Properties predicted by machine learning for possibly hypothetical materials (not calculations):

[ML-r2SCAN] NaKMgF4 (Imma): electron effective mass = 0.58 m_0
[ML-r2SCAN] GdCrO4F (P21/c): electron effective mass = 5.7 m_0
[ML-r2SCAN] KCdF3 (Pnma): electron effective mass = 0.52 m_0
[ML-r2SCAN] Ba2AcSbO6 (R-3): electron effective mass = 0.42 m_0
[ML-r2SCAN] Ba4Pu2O9(BeO3) (Cm): electron effective mass = 20.9 m_0
[ML-r²SCAN+rVV10] SrCuScTe2S (Cmcm): electron effective mass = 0.55 m_0
[ML-r²SCAN+rVV10] PdSe2I6 (P-1): electron effective mass = 0.91 m_0
[ML-r2SCAN] LiAl3IO2F13 (P-1): electron effective mass = 8.0 m_0
[ML-r2SCAN] C16H16BeN2O3 (P-1): electron effective mass = 6.7 m_0
[ML-r2SCAN] Zn5Cu3IO11 (Cm): electron effective mass = 1.71 m_0
[ML-HSE06 with spin-orbit coupling where it matters, over all directions] BiAl2Te4 (P4/nnc): electron effective mass = 0.76 m_0
[ML-r²SCAN+U] K2YMgFe2Ni2O10 (P2): electron effective mass = 1.13 m_0
[ML-r²SCAN+rVV10] Ge5H3FBiN2O2 (Pbcm): electron effective mass = 0.77 m_0
[ML-r²SCAN+rVV10, without spin-orbit coupling, over all directions] rock-salt NaH: electron effective mass = 0.45 m_0
[ML-r²SCAN+rVV10] KAgLiBr3 (P21/m): electron effective mass = 0.45 m_0
[ML-r²SCAN+rVV10] Mg2Al2GaAg3Te8 (I-42m): electron effective mass = 0.185 m_0
[ML-r2SCAN] K2Al2Ti3O10 (I4/mmm): electron effective mass = 1.29 m_0
[ML-r²SCAN+rVV10] C12F8I2Br4Pd (P-3): electron effective mass = 5.2 m_0
[ML-r2SCAN] LaSmYMgO5Cl (P21/c): electron effective mass = 1.69 m_0
[ML-r²SCAN+rVV10] Tl2Ce2PaS6 (C2/m): electron effective mass = 10.4 m_0
[ML-r2SCAN] Na10Sc3ClF20 (P63/mmc): electron effective mass = 14.2 m_0
[ML-r²SCAN+rVV10] Rb3La3Hg3Pb2Se13 (Ia-3): electron effective mass = 0.28 m_0
[ML-r²SCAN+rVV10] Cd3(NpO3)(PO3)(OH)2 (Pnma): electron effective mass = 8.2 m_0
[ML-r2SCAN] CsZnIn2P3 (Ama2): electron effective mass = 0.156 m_0
[ML-r2SCAN] Li6NCl3 (Ibca): electron effective mass = 0.47 m_0
[ML-r2SCAN] CaPr5C2Br9 (Cm): electron effective mass = 1.74 m_0
[ML-r²SCAN+rVV10] P10H8Ag3ClN2O4S2 (C2/c): electron effective mass = 1.83 m_0
[ML-r2SCAN] As2SeS2 (R-3m): electron effective mass = 0.202 m_0
[ML-r²SCAN+rVV10] Sb3GaSe6 (Cmc21): electron effective mass = 0.48 m_0
[ML-r²SCAN+rVV10] Ag5CdCl12 (P-1): electron effective mass = 17.0 m_0
[ML-r2SCAN] PbHF3 (P21/m): electron effective mass = 0.90 m_0
[ML-r2SCAN] Rb4OsO4 (I4/m): electron effective mass = 21.4 m_0